C12H13O9Rb (space group P-1, No. 2) by ML-r2SCAN+rVV10 → conduction-band effective mass 8.3 mₑ
Ibam SiS2(010) on P63mc ZnO(11-20) by ML-r2SCAN+rVV10 (remark: this method failed a lab check) → interface separation energy 0.36 J/m2
Y solute in Mo at 450 K by ML-DFT-r2SCAN → grain boundary segregation free energy -1.46 eV
LaOs2 contact to BAs (110) by ML-r2SCAN with HSE06 band edges (remark: this method failed a lab check) → n-type Schottky barrier height 1.43 eV
Ir2Sb2VY (space group Pmn2_1, No. 31) by ML-DFT-r2SCAN → optical dielectric constant 18.9
interface of LaInO3 with La0.5Y0.5LuO3, (001) orientation, at the in-plane lattice constant of Ba0.5Pb0.5SnO3 by an ML model of a dielectric-dependent hybrid+SOC (remark: this method failed a lab check) → CBO (second layer relative to the first layer) 1.95 eV
amorphous Ta60Ti36Al4 oxide by ML-r2SCAN+rVV10 (remark: a learned potential made the glass) → volumetric mass density 6.36 g/cc
amorphous Al45Si34Sc21 oxynitride with 50% N by ML-r2SCAN with HSE06's shift (remark: a learned potential made the glass; this method failed a lab check) → predicted Tauc band gap 4.37 eV
a-Ge30Si28Se23Te19 by an ML model of a learned potential → volumetric mass density 4.22 g/cc
a-ZrO2-SiO2-Na2O (molar ratio 87.6:9.3:3.1) by ML-r2SCAN with HSE06's shift (remark: a learned potential made the glass; this method failed a lab check) → predicted Tauc band gap 5.18 eV
Ba2Cs4Ga2K2P6Zn (space group P-1, No. 2) by ML-r2SCAN+rVV10 → effective hole mass 2.47 mₑ
Ca7CoGe18Mn30 (space group P-1, No. 2) by ML-DFT-r2SCAN → electrical resistivity at 300 K 170 uOhm cm
BeCd2S4Zn (space group Pc, No. 7) by ML-DFT-r2SCAN → K0 73 GPa
amorphous Ni52Sr19Mg16Hf13 oxide by ML-r2SCAN+rVV10 (remark: a learned potential made the glass) → volumetric mass density 5.67 g/cc
O4SiZn2 (space group Imma, No. 74), 300 K by ML-DFT-r2SCAN → κL (isotopically pure) 6.1 W/m·K
(001) P2RuZr surface (space group Pmn2_1, No. 31) by ML-DFT-r2SCAN → surface energy γ 1.51 J/m2